Surrogate-model predictions (not simulated directly)

With ML-r²SCAN+rVV10, we obtain for monoclinic MgTa6Te5Pd4Ru2 [C2/m, no. 12] an E_f of -0.4 eV atom⁻¹.
With ML-r2SCAN, we obtain for trigonal InGaWO6 [P-31c, no. 163] a mean linear CTE at 300 K of 6 ppm/K.
With ML-r2SCAN, we obtain for rhombohedral Ag2CoFeO4 [R-3m, no. 166] a hole effective mass of 3.0 m_e.
Calculations on amorphous Al39Y34Si27 oxynitride with 76% N with ML-r²SCAN+rVV10 (remark: a learned potential made the glass) yield a formation energy per atom of -1.9 eV atom⁻¹.
Calculations on trigonal Sc2ZnB6 [P3m1, no. 156] with ML-r2SCAN yield a bulk modulus B0 of 179 GPa.
Calculations on Ga2AsP(001) covered by TiCu with ML-r2SCAN yield an interface energy of -0.4 J m⁻².
Calculations on RuAs2(101) covered by Nb3B2(100) with ML-r²SCAN+rVV10 with HSE06 band edges (remark: this method failed a lab check) yield an electron barrier height of 0.4 eV.
Calculations on amorphous Sb16Zr8Te53S23 with ML-r²SCAN with HSE06's shift (remark: a learned potential made the glass; this method failed a lab check) yield an estimated band gap energy by the Tauc method of 0.7 eV.
With ML-r2SCAN, we obtain for amorphous Ge49Al37Mg14 oxynitride with 16% N (remark: a learned potential made the glass) a formation energy per atom of -2.3 eV atom⁻¹.
With ML-r²SCAN+rVV10, we obtain for the Ru-terminated caesium chloride-type RuSi(111)/Pt(111) interface (remark: this method failed a lab check) an interface separation energy of 4.0 J m⁻².
Calculations on the a-Al0.8Ta0.2O1.7–InP interface with ML-r²SCAN with hybrid band edges (remark: a learned potential made the glass; this method failed a lab check) yield a conduction-band edge of Al0.8Ta0.2O1.7 above that of InP of 2.8 eV.
Calculations on orthorhombic SbIn2S4 [Pna21, no. 33] with ML-HSE06 yield a high-frequency relative permittivity of 7.5.
Calculations on Na3TaO4 [Pmn21] with ML-PBE0 yield an E_f of -2.4 eV atom⁻¹.
Calculations on amorphous H40Mg33N13O14 at 2.318 g/cm³ with ML-r²SCAN+rVV10 (remark: a learned potential made the glass) yield an elastic modulus of 117 GPa.
With ML-r²SCAN+U, we obtain for the (010) surface of Ni3Se4O10Br2 [C2/m] (from the bulk band edges) an ionization potential of 6.8 eV.
Calculations on Rb2MnBr2Cl4 [I4/mmm] with ML-r²SCAN+U+rVV10 yield a conduction-band effective mass of 1.1 m_e.
With ML-r²SCAN+rVV10 with HSE06 band edges, we obtain for the ZrO2-terminated cubic perovskite-type BaZrO3(001)/Cu3Au(111) interface an electron barrier height of 1.9 eV.
With ML-r²SCAN+U, we obtain for tetragonal Pb3O7 [I4/mmm, no. 139] an estimated bandgap energy of 0.0 eV.
With ML-r²SCAN+rVV10, we obtain for glassy GeSbSe (atomic ratio Ge:Sb:Se = 14:23:63) (remark: a learned potential made the glass) a formation energy per atom of -0.2 eV atom⁻¹.
Calculations on Mg2GeO4(111) covered by ZrSiO4(100) with ML-r²SCAN+rVV10 with HSE06 band edges yield a valence-band edge of ZrSiO4 above that of Mg2GeO4 of -0.3 eV.
With ML-r2SCAN, we obtain for tetragonal LiV3Co4Bi4 [I-42m, no. 121] an estimated bandgap energy of 0.7 eV.
With ML-r²SCAN with HSE06 band edges, we obtain for Zr-site Nb in orthorhombic Pb5ZrTh4O15 [Cmm2, no. 35] (at the allowed chemical potentials that minimize its formation energy) (remark: further charges may be stable) a ΔHf (EF = E_VBM + Eg/2) of 0.2 eV.
Calculations on bilayer TaSe2 with ML-r²SCAN+rVV10 (remark: this method failed a lab check) yield a separation energy per unit area of 0.36 J m⁻².
With ML-r2SCAN, we obtain for a neutral missing Mg atom in tetragonal NbMgNi2 [I4/mmm, no. 139] (Mg-rich regime) an E_f of 1.6 eV.